Neither calculated nor measured, every value below is a machine-learned model's estimate of what the named method would find. Some random noise has been added.

For the trapping energy (energy released when the neutral cluster binds one more neutral interstitial) of germanium containing an interstitial Fe atom attached to a monovacancy with two Bi substituted in its first shell, ML-estimated HSE06 yields 1.7 eV.
Turning to an interstitial Ni atom directly beside P on a host lattice site in germanium, the ML-estimated HSE06 neutral binding energy (referenced to the two isolated neutral defects, positive if pairing is favoured) amounts to 0.4 eV.
For the 1NN complex of a single Ru interstitial with one Na atom in place of a host Ge atom in Ge, we find the ML-estimated HSE06 binding energy (separated minus paired, all defects neutral) to be 2.6 eV.
With exchange and correlation described by ML-estimated HSE06, the interstitial binding energy (relative to the existing neutral cluster and a distant neutral interstitial, positive if bound) for the Be4V cluster in germanium with interstitial C attached is about 3.55 eV.
The predicted sequential binding energy (energy with which the preformed neutral cluster holds one further neutral interstitial) for Si containing one N atom in an interstitial position attached to a dopant-vacancy complex of composition As3V, using ML-estimated HSE06, is about 1.46 eV.
For a system consisting of an extra W atom between lattice sites and interstitial Li in adjacent positions in the SiGe (F-43m) lattice, the ML-estimated HSE06 association energy (energy released on pairing, with all species neutral) is about 0.7 eV.
For the defect in Si made by adding one Co atom in an interstitial position to the dopant-decorated vacancy Bi2V, the interstitial detachment energy (cost of moving the added interstitial far from the cluster, all species neutral) expected from ML-estimated HSE06 is about 2.0 eV.
Using ML-estimated HSE06, we find that the capture energy (drop in energy on adding one neutral interstitial to the neutral cluster) for the complex formed when interstitial Ta joins a cluster of four Bi substituted next to a vacancy in Si (Fd-3m) is 0.7 eV.
ML-estimated HSE06 | the first-neighbour pair formed by the Fe interstitial and the La-on-Ge substitution in germanium | binding energy (energy released when two neutral defects form a neutral pair) | 2.1 eV
With exchange and correlation described by ML-estimated HSE06, the binding energy (separated minus paired, all defects neutral) for the Ru-on-Si substitution and Au at an interstitial site in adjacent positions in the Si (Fd-3m) lattice is 2.5 eV.
ML-estimated HSE06 | an interstitial O atom bound to the vacancy-centred Se2V cluster in germanium | trapping energy (energy released when the neutral cluster binds one more neutral interstitial) | 1.7 eV
Note on the H interstitial directly beside Nb at a site normally held by Si in SiGe, ordered as zinc blende (the real alloy is random): neutral complex binding energy with ML-estimated HSE06 is about 1.49 eV.
